tetragonal YPO4 (100) on rhombohedral Sb2TeSe2 (0001) by ML-r2SCAN+rVV10 with HSE06 band edges → valence band offset (YPO4 relative to Sb2TeSe2) -3.64 eV
cubic NbRuSb (110) on tetragonal AlInP2 (100) [zincblende (110)] by ML-r2SCAN+rVV10 with HSE06 band edges → valence band offset (NbRuSb relative to AlInP2) 0.79 eV
orthorhombic CuSbS2 (100) on monoclinic Ga2O3 (100), coincidence cell 2 by ML-r2SCAN+rVV10 with HSE06 band edges → valence band offset (CuSbS2 relative to Ga2O3) 2.95 eV
Pnma CaZrO3(100) on Pm-3m KZnF3(100) by ML-r2SCAN+rVV10 with HSE06 band edges → valence band offset (CaZrO3 relative to KZnF3) 1.76 eV
tetragonal SrMoO4 (101) on pyroxene-type BiGaO3 (001) by ML-r2SCAN+rVV10 with HSE06 band edges → valence band offset (SrMoO4 relative to BiGaO3) -1.21 eV
wurtzite-stannite Cu2HgSiSe4 (010) on cubic CaO (100) by ML-r2SCAN+rVV10 with HSE06 band edges → valence band offset (Cu2HgSiSe4 relative to CaO) 0.82 eV
cubic AgBr (111) on apatite Ca5P3O12F (11-20) by ML-r2SCAN+rVV10 with HSE06 band edges → valence band offset (AgBr relative to Ca5P3O12F) 1.86 eV
orthorhombic MoO3 (100) on cubic CeO2 (110) by ML-r2SCAN+rVV10 with HSE06 band edges → valence band offset (MoO3 relative to CeO2) -2.12 eV
tetragonal ZnGeAs2 (100) on hexagonal MoTe2 (0001) by ML-r2SCAN+rVV10 with HSE06 band edges → valence band offset (ZnGeAs2 relative to MoTe2) 0.55 eV
rhombohedral BaTiO3 (11-20) on orthorhombic Ca2SnO4 (010) by ML-r2SCAN+rVV10 with HSE06 band edges → valence band offset (BaTiO3 relative to Ca2SnO4) 0.10 eV
cubic C (111) on cubic AgBr (100) by ML-r2SCAN+rVV10 with HSE06 band edges → valence band offset (C relative to AgBr) -0.76 eV
cubic GaP (100) on chalcopyrite AgAlTe2 (110) by ML-r2SCAN+rVV10 with HSE06 band edges → valence band offset (GaP relative to AgAlTe2) -0.12 eV
tetragonal BaHfN2 (001) on cubic Si (100), coincidence cell 2 by ML-r2SCAN+rVV10 with HSE06 band edges → valence band offset (BaHfN2 relative to Si) -0.44 eV
tetragonal ZnGeP2 (110) on rhombohedral LaAlO3 (10-14) by ML-r2SCAN+rVV10 with HSE06 band edges → valence band offset (ZnGeP2 relative to LaAlO3) 3.58 eV
KYO2 (010) [Pmmm] on orthorhombic PdSe2 (001) by ML-r2SCAN+rVV10 with HSE06 band edges → valence band offset (KYO2 relative to PdSe2) -0.64 eV
orthorhombic NiFe2O4 (100) [spinel (110)] on monoclinic Ga2O3 (100) by ML-r2SCAN+rVV10 with HSE06 band edges → valence band offset (NiFe2O4 relative to Ga2O3) 1.14 eV